Estimated by a model fitted to DFT

* boron nitride (BN) (F4̄3m), W(B)-Fe(B) pair: ML-predicted HSE binding energy (positive if they attract) (Fe_B(-1) + W_B(-1) → Fe_B–W_B(-2)) 0.99 eV
* MgO (Fm-3m), Sc on Mg's site next to interstitial vanadium (V, which isn't a vacancy): ML-predicted HSE (remark: shallow levels aren't counted) transition level above valence band (+2/+1) 4.85 eV
* gallium phosphide (GaP), Crᵢ-Va(P) pair: surrogate HSE (remark: shallow levels aren't counted) transition level above valence band (+2/+1) 0.28 eV
* zinc oxide (ZnO), Mo(Zn)-Cu(Zn) pair: ML-estimated HSE (remark: shallow levels aren't counted) transition level below conduction band (+1/0) 0.18 eV
* 2H-molybdenum disulfide, Feᵢ-O(S) pair: surrogate HSE binding energy (positive if they attract) (Fermi level at mid-gap) 0.13 eV
* 4H-silicon carbide, Va(Si)-Ga(C) pair: estimated HSE (remark: shallow levels aren't counted) transition level above valence band (+2/+1) 0.06 eV
* gallium arsenide (GaAs), Si(Ga)-Li(Ga) pair: surrogate HSE (remark: shallow levels aren't counted) transition level above valence band (0/-1) 0.06 eV
* rutile germanium dioxide, S(O)-Al(Ge) pair: estimated HSE binding energy (positive if they attract) (Al_Ge(-1) + S_O(0) → Al_Ge–S_O(-1)) -0.03 eV
* hafnium silicate (HfSiO₄) (I4₁/amd), Mo(Si)-In(Hf) pair: ML-predicted HSE (remark: shallow levels aren't counted) transition level above valence band (-2/-3) 6.84 eV
* β-Ga2O3 (C2/m), Na on Ga's site next to Si on O's site: ML-HSE (remark: shallow levels aren't counted) transition level below conduction band (+2/0) 1.24 eV
* wurtzite GaN (P63mc), Se on N's site next to a vacancy of Ga: ML-predicted HSE (remark: shallow levels aren't counted) transition level above valence band (+1/0) 0.98 eV
* aluminum arsenide (AlAs), interstitial antimony (Sbᵢ) diffusion, q = +3: surrogate r²SCAN migration barrier 1.61 eV